Rough figures, taken from calculations and perturbed at random.

Checked the approximate DFT-HSE06 (4+/3+) CTL below the CBM for Ga on Ge's site next to N on O's site in rutile GeO2 (P42/mnm) (remark: Ga_Ge–N_O(+4) may not be converged; Ga_Ge–N_O(+3) has rearranged away from the named sites) and got about 2.7 eV.
In the approximate DFT-HSE06 description of a Si(Hf)-V(O) pair in HfO2 (Pca2_1), the (2−/3−) CTL below the CBM is 0.71 eV.
For a system consisting of a Zr(Si)-V(Si) pair in alpha-quartz SiO2 (P3_221) (remark: a lower state of Zr_Si–v_Si(+1) may be missing; Zr_Si–v_Si can rearrange into a lower defect), the approximate DFT-HSE06 (1+/0) CTL below the CBM is 6.92 eV.
Within the approximate DFT-HSE06 approximation, the (3+/2+) CTL below the CBM for a Ga(In)-Mo(In) pair in bixbyite In2O3 (Ia-3) takes the value about 0.9 eV.
The approximate DFT-HSE06 (1+/0) CTL below the CBM for As on N's site in wurtzite GaN (P63mc) is about 3.23 eV.
The approximate DFT-HSE06 value of the (1+/0) CTL below the CBM for a Sn(Hf)-F(i) pair in monoclinic HfO2 (P2_1/c) (remark: Sn_Hf–F_i(+1) can rearrange into a lower defect; Sn_Hf–F_i(+1) is lower with its parts further apart; Sn_Hf–F_i can rearrange into a lower defect) is 5.18 eV.
Approximate DFT-HSE06 puts the (1+/0) CTL below the CBM for a C(Si)-S(O) pair in α-quartz SiO2 (P3_221) (remark: C_Si–S_O can rearrange into a lower defect) at 5.82 eV.
The approximate DFT-HSE06 functional places the (1+/0) CTL below the CBM for an Al(Zr)-Mg(Zr) pair in monoclinic ZrO2 (P2_1/c) (remark: the host may rearrange around Al_Zr–Mg_Zr(+1); the host may rearrange around Al_Zr–Mg_Zr(0)) at 5.17 eV.
Note on a W(Hf)-O(i) pair in baddeleyite-type HfO2 (remark: the host may rearrange around W_Hf–O_i(-3); the host may rearrange around W_Hf–O_i(-4)): (3−/4−) CTL below the CBM with approximate DFT-HSE06 is -0.64 eV.
Note on a Ti(Hf)-H(i) pair in monoclinic HfO2: (1+/0) CTL below the CBM with approximate DFT-HSE06 is 2.6 eV.
The predicted (1+/0) CTL below the CBM for a F(C)-Ge(Si) pair in 4H-SiC (P6_3mc), using approximate DFT-HSE06, is -0.14 eV.
Note that the approximate DFT-HSE06 (4+/1+) CTL below the CBM for a C(N)-H(i) pair in 2H-AlN (remark: C_N–H_i(+4) may not be converged) is about 5.67 eV.
The value we adopt for the approximate DFT-HSE06 (2+/1+) CTL below the CBM of Ga(Zr) in m-ZrO2 (remark: the host may rearrange around Ga_Zr(+1); the host may rearrange around Ga_Zr(+2)) is 4.66 eV.
Entry for Ca on Ga's site next to Mn on Ga's site in wurtzite GaN (P63mc): approximate DFT-HSE06 (1−/2−) CTL below the CBM = 0.81 eV.
Using approximate DFT-HSE06, we find that the (2+/0) CTL below the CBM for a S(P)-Sn(In) pair in cubic InP (F-43m) is 0.1 eV.
Using approximate DFT-HSE06, we find that the (2+/2−) CTL below the CBM for a N(Te)-P(Te) pair in cubic ZnTe (remark: the host may rearrange around N_Te–P_Te(+2)) is 1.7 eV.
The predicted (4+/3+) CTL below the CBM for a N(O)-Y(Al) pair in α-Al2O3 (remark: N_O–Y_Al(+4) may not be converged; the host may rearrange around N_O–Y_Al(+3); the host may rearrange around N_O–Y_Al(+4)), using approximate DFT-HSE06, is about 7.04 eV.
